# Learned estimates of DFT results for known or invented materials

C5H10N10O2 [P-1] was studied in ML-r²SCAN+rVV10, where its hole mass equals 10.0 m₀. Within ML-r²SCAN+rVV10, C6H15SrCl9O3 [Cc, No. 9] is found to have a hole mass of 18.1 m₀.